Rough figures, taken from calculations and perturbed at random.

Using approximate r2SCAN, we find that the maximum saddle-point energy of jumps in which the solute moves for Pd migration by the vacancy mechanism in Nb (Im-3m, bcc, on Nb's site, paired with a vacancy of Nb) is about 1.20 eV.
The predicted segregation energy from bulk In0.5Ga0.5As for the In0.5Al0.5As/In0.5Ga0.5As(001) heterostructure with an interfacial As atom replaced by Se (impurity sheet density 1.44×10¹⁴ cm⁻²), using approximate HSE06, is about 0.03 eV.
For lead occupying Ge or Si lattice sites at the interface of Si0.5Ge0.5 on (111)-oriented silicon (impurity sheet density 0.65×10¹⁴ cm⁻²) (remark: the alloy is an ordered stand-in), the segregation energy from bulk Si0.5Ge0.5 expected from approximate r2SCAN is -0.17 eV.
Turning to tin occupying the germanium site at the interface of GaAs grown on (001)-oriented germanium (impurity sheet density 1.55×10¹⁴ cm⁻²), the approximate r2SCAN site energy w.r.t. the main interface site (substitutional, 1st Ge atomic layer) amounts to 0.02 eV.
With the approximate HSE06 functional, the (0/1−) level relative to the valence band maximum for the Va(P)-Cd(In) associate in ZB InP (remark: at or just beyond a band edge in HSE06) works out to 1.37 eV.
The short answer is that the approximate HSE06 metastable (2+/1+) level relative to the valence band maximum for the Si(La)-F(O) associate in A-La2O3 is about 4.7 eV.
The entry for the Sn(Zn)-Ag(Zn) associate in wurtzite ZnO records the approximate HSE06 (2+/1+) level's depth below the conduction band minimum as about 2.3 eV.
In this work, the electron injection barrier for NiSi2 on CdZnTe2(110) (remark: this method failed a lab check: a barrier's change between two contacts on one III–V crystal; this method failed a lab check: a barrier's change between two nitrides or other such compounds on Si or Ge) at the approximate r²SCAN with HSE06 band edges level is -0.12 eV.
For reference, the approximate r2SCAN migration barrier in all three dimensions for Ti-vacancy-assisted migration of Ti-site Mg in rutile TiO2 (q = -6) (remark: 1 of the search's elastic bands or relaxations gave no result, which could hide a lower path; The guest and the vacancy have formal charges of one sign, so they may repel, and be kept together only by the definition) is about 1.6 eV.
Density functional theory with approximate PBE0 puts the (0/1−) level relative to the valence band maximum for the Ca(Al)-C(Al) associate in sapphire (Al2O3) at 5.89 eV.
For Ge on La's site next to Ge on La's site in hexagonal La2O3 (P-3m1), we find the approximate HSE06 E_b (positive means attraction) for neutral defects to be about 1.57 eV.
Estimated maximum saddle-point energy of jumps in which the solute moves for Zn-vacancy-assisted migration of Zn-site Si in zinc blende ZnSe (q = 0) (approximate HSE06): 2.29 eV.
The energy of partitioning from GaAs into AlAs for beryllium substituted for aluminum or gallium at the interface between AlAs and the GaAs(001) substrate (impurity sheet density 1.56×10¹⁴ cm⁻²), according to approximate r2SCAN, is 0.4 eV.
In this work, the E_b (positive means attraction) for Fermi energy at the conduction band edge for the P(In)-Mg(In) associate in cubic InP (F-43m) at the approximate HSE06 level is about 0.67 eV.
Approximate PBE0 metastable (1+/0) level relative to the valence band maximum for the F(O) defect in α-quartz GeO2: 4.93 eV.
Applied to Zr dissolved in Pd at 850 K, approximate r2SCAN gives the Gibbs energy of GB segregation as about -0.32 eV.
We report the approximate r²SCAN+rVV10 with HSE06 band edges conduction-band edge of Mo0.25W0.75S2 above that of WSe2 for the Mo0.25W0.75S2/WSe2 vdW heterojunction as about -1.0 eV.
